Estimates from a network trained on simulations for known or invented materials (not first-principles results).

ML-r2SCAN+rVV10 gives amorphous GeSiTe (atomic ratio Ge:Si:Te = 25:22:53) (remark: a learned potential made the glass) an elastic modulus of 25 GPa.
ML-r2SCAN meta-GGA predicts that the (1 1 -1) surface plane of triclinic Al1 Ga1 La1 O6 Y1 [No. 2] has a valence band maximum below the vacuum level of 6.4 eV.
ML-r2SCAN meta-GGA gives tetragonal Cd2 Se4 Sn1 [No. 82] (absolute temperature 300 K) a κL (isotopically pure) of 3 W m-1 K-1.
ML-r2SCAN+rVV10 gives non-crystalline As₁₅Te₄₈Se₈S₂₉ (remark: a learned potential made the glass) a formation energy E_f of 0.1 eV per atom.